Estimates from a network trained on simulations for real and hypothetical materials.

compound & theory & remark & electron barrier [eV] \\
\hline
PdCu$_{3}$(100) on a MgO(100) substrate & ML-r²SCAN+rVV10 with HSE06 band edges & this method failed a lab check & 3.56 \\
Ir(110) on an InPO$_{4}$(011) substrate & ML-r²SCAN+rVV10 with HSE06 band edges & this method failed a lab check & 1.70 \\
HfRu(110) on a BaWO$_{4}$(001) substrate & ML-r²SCAN+rVV10 with HSE06 band edges & this method failed a lab check & 1.27 \\
Al(100) on a PbS(111) substrate, coincidence cell 4 & ML-r²SCAN+rVV10 with HSE06 band edges & this method failed a lab check & 0.34 \\
In(001) on a ZnGeN$_{2}$(010) substrate & ML-r²SCAN+rVV10 with HSE06 band edges & this method failed a lab check & 1.16 \\
TaO$_{2}$(110) on a Sb$_{2}$Te$_{3}$(0001) substrate & ML-r²SCAN+rVV10 with HSE06 band edges & this method failed a lab check & -0.32 \\
AuSn(10$\bar{1}$0) on a SrCaSi(001) substrate & ML-r²SCAN+rVV10 with HSE06 band edges & this method failed a lab check & 0.53 \\
Ti(0001) on a Bi$_{2}$Al$_{4}$O$_{9}$(010) substrate & ML-r²SCAN+rVV10 with HSE06 band edges & this method failed a lab check & 0.64 \\
ZrTe(10$\bar{1}$1) on a Na$_{3}$P(0001) substrate & ML-r²SCAN+rVV10 with HSE06 band edges & this method failed a lab check & -0.34 \\
Tl(0001) on a Ba$_{2}$TiSi$_{2}$O$_{8}$(110) substrate & ML-r²SCAN+rVV10 with HSE06 band edges & this method failed a lab check & 1.56 \\
Pbam Y4C5(110) on F-43m SiC(110) & ML-r²SCAN+rVV10 with HSE06 band edges & this method failed a lab check & 0.58 \\
TiW(110) [bcc (110)] on a MgAl$_{2}$O$_{4}$(100) substrate & ML-r²SCAN+rVV10 with HSE06 band edges & this method failed a lab check & 2.53 \\
Pd$_{3}$Sn(100) on a HoN(100) substrate & ML-r²SCAN+rVV10 with HSE06 band edges & this method failed a lab check; 4f levels left out & 0.15 \\
Y$_{4}$C$_{5}$(100) on a MgF$_{2}$(100) substrate & ML-r²SCAN+rVV10 with HSE06 band edges & this method failed a lab check & 1.81 \\
Pd(110) on a SnSe(010) [Cmcm] substrate & ML-r²SCAN+rVV10 with HSE06 band edges & this method failed a lab check & 0.12 \\
P-6m2 TaN(11-20) on P-3m1 BaMg2Bi2(10-11) & ML-r²SCAN+rVV10 with HSE06 band edges & this method failed a lab check & 0.38 \\